a-FeNaTi (atomic ratio Fe:Na:Ti = 47:40:13) by ML-DFT (r2SCAN) (remark: a learned potential made the glass) => volumetric mass density 3.81 g/cm³
Si2N2O(100) contacted by Al(100) by ML-r2SCAN+rVV10 with HSE06 band edges (remark: this method failed a lab check) => electron injection barrier 3.46 eV
(012)-oriented orthorhombic Ag2CuSeO4 surface (Fmmm, #69) by ML-r2SCAN+rVV10 => WF 5.22 eV
YNb2In3Si3 (P2/m) by ML-DFT (r2SCAN) => plasma frequency 2.99 eV
triclinic MgGa16Te31 (P1, #1) by ML-HSEsol => predicted energy band gap 1.31 eV
SrCN2(01-12)/Na2S5(011) heterostructure by ML-r2SCAN+rVV10 with HSE06 band edges => E_v(SrCN2) - E_v(Na2S5) -0.02 eV
melt-quenched amorphous Ga–Sn–Zn–Na–O (15.9 at.% Ga, 11.3 at.% Sn, 8.4 at.% Zn, 6.3 at.% Na and 58.1 at.% O) by ML-r2SCAN+rVV10 (remark: a learned potential made the glass) => ΔE_form -1.85 eV per atom
SrMgVF6 (C2/c), (11-1) surface by an ML model of the study of adsorption in HSE06+D4 (starting from r2SCAN's structures) => CO adsorption energy (HSE06+D4) -0.86 eV
monoclinic NaLuMo2O8 (C2/c, #15) by ML-DFT (r2SCAN) => enthalpy of formation -2.61 eV per atom
cubic SbTaO3 (Fd-3m, #227) by ML-DFT (r2SCAN) => shear elastic modulus 59 GPa
rhombohedral La2MgPtO6 (R-3, #148), magnesium hopping between interstitial positions, ion charge: 2, path: the easiest by ML-HSE06 on a learned potential's paths => E_m 0.50 eV
InN(11-20)/WC(11-20) interface, coincidence cell 4 by ML-r2SCAN+rVV10 (remark: this method failed a lab check) => work per unit area to separate the interface into two free surfaces 3.14 J/m^2